Estimated by a model fitted to DFT

1. LaNi2(110) on a RuO2(110) substrate: ML-r²SCAN+rVV10 ideal work of separation (W_sep) 3.7 J m⁻²
2. Pmmn Cu3Al(021) on P63/mmc Mg(10-10): ML-r²SCAN+rVV10 ideal work of separation (W_sep) 2.02 J m⁻²
3. P-6m2 LiPd(10-11) on I4/mcm Fe2B(001): ML-r²SCAN+rVV10 ideal work of separation (W_sep) 3.55 J m⁻²
4. Sr2Nb5O9(001) on a Ba3TiS5(001) substrate: ML-r²SCAN+rVV10 (remark: this method failed a lab check: work of separation) ideal work of separation (W_sep) 0.87 J m⁻²
5. Fm-3m HgF2(100) on R-3m NaHoS2(10-14): ML-r²SCAN+rVV10 ideal work of separation (W_sep) 1.49 J m⁻²
6. Mg(10-11) on a Tb(10-10) substrate: ML-r²SCAN+rVV10 ideal work of separation (W_sep) 1.76 J m⁻²
7. ZrTe3(10-1) on a Sb2S3(100) substrate: ML-r²SCAN+rVV10 (remark: this method failed a lab check: work of separation) ideal work of separation (W_sep) 0.44 J m⁻²
8. Ni3Si(100) on an AgYTe2(001) substrate: ML-r²SCAN+rVV10 (remark: this method failed a lab check: work of separation) ideal work of separation (W_sep) 2.13 J m⁻²
9. Zr(0001) on a Mo2N(101) substrate: ML-r²SCAN+rVV10 ideal work of separation (W_sep) 4.51 J m⁻²
10. P63/mmc PtSb(10-10) on Cmcm KCuO2(010): ML-r²SCAN+rVV10 (remark: this method failed a lab check: work of separation) ideal work of separation (W_sep) 0.43 J m⁻²
11. Cmcm NbB(111) on P63/mmc Zr(0001): ML-r²SCAN+rVV10 ideal work of separation (W_sep) 4.55 J m⁻²
12. Zr2InN(0001) on a DyH2(111) substrate: ML-r²SCAN+rVV10 ideal work of separation (W_sep) 2.27 J m⁻²
13. TaC(100) on a CaHBr(001) substrate: ML-r²SCAN+rVV10 (remark: this method failed a lab check: work of separation) ideal work of separation (W_sep) 0.39 J m⁻²
14. Rh(001)/CoSi(110) interface: ML-r²SCAN+rVV10 (remark: this method has passed no lab check, and failed one on pairs that react) separation work 4.32 J m⁻²
15. P63/mmc Hf(0001) on Cmc21 Ge2ON2(110): ML-r²SCAN+rVV10 (remark: this method failed a lab check: work of separation) ideal work of separation (W_sep) 3.45 J m⁻²
16. Gd3NbO7(010) on a Ba3GeO(010) substrate: ML-r²SCAN+rVV10 ideal work of separation (W_sep) 1.32 J m⁻²
17. SiGe(110) on a Bi2SiO5(110) substrate: ML-r²SCAN+rVV10 ideal work of separation (W_sep) 1.48 J m⁻²
18. Tl(0001)/PbWO4(101) interface: ML-r²SCAN+rVV10 (remark: this method failed a lab check: a work of adhesion's change between two substrates) separation work 0.45 J m⁻²
19. Be(10-11) on a K2Pt(111) substrate: ML-r²SCAN+rVV10 (remark: this method failed a lab check: work of separation) ideal work of separation (W_sep) 0.62 J m⁻²
20. CuPd(110)/NiSi(210) interface: ML-r²SCAN+rVV10 (remark: this method has passed no lab check, and failed one on pairs that react) separation work 3.5 J m⁻²
21. Re(10-10) on a Tm(0001) substrate: ML-r²SCAN+rVV10 ideal work of separation (W_sep) 4.06 J m⁻²
22. Mo2C(010) on a TiO(001) substrate: ML-r²SCAN+rVV10 ideal work of separation (W_sep) 3.39 J m⁻²
23. Sc4C3(110) on a LaOF(100) substrate: ML-r²SCAN+rVV10 ideal work of separation (W_sep) 1.82 J m⁻²
24. La4Ti3O12(10-14) on a PdS2(001) substrate: ML-r²SCAN+rVV10 ideal work of separation (W_sep) 0.51 J m⁻²
25. NdTe(100) on a NbTe4(110) substrate: ML-r²SCAN+rVV10 ideal work of separation (W_sep) 0.88 J m⁻²
26. SrHfO3(010) on a NdSe2(100) substrate: ML-r²SCAN+rVV10 ideal work of separation (W_sep) 1.03 J m⁻²
27. InN(0001)A on a BAs(111)B substrate: ML-r²SCAN+rVV10 ideal work of separation (W_sep) 4.45 J m⁻²
28. Al(100) on a Cr3C2(100) substrate: ML-r²SCAN+rVV10 ideal work of separation (W_sep) 3.86 J m⁻²
29. CuAl(11-2) on a Pb(110) substrate: ML-r²SCAN+rVV10 ideal work of separation (W_sep) 1.5 J m⁻²
30. P63mc ZnO(0001)B on P-3m1 MgAl2C2(0001): ML-r²SCAN+rVV10 ideal work of separation (W_sep) 2.72 J m⁻²
31. Rh(100) on a VNi3(001) substrate: ML-r²SCAN+rVV10 ideal work of separation (W_sep) 5.7 J m⁻²
32. Cu(001)/Sc2Si2O7(110) interface: ML-r²SCAN+rVV10 (remark: this method failed a lab check: a work of adhesion's change between two substrates) separation work 0.81 J m⁻²